Surrogate-model predictions

At the ML-estimated HSE06 level, a pair made of a zirconium-on-hafnium substitution and a silicon-on-oxygen substitution (Zr_Hf–Si_O) in monoclinic HfO₂ in P2₁/c (remark: shallow levels aren't counted) shows a (2+/0) transition level above the valence band of 2.91 eV.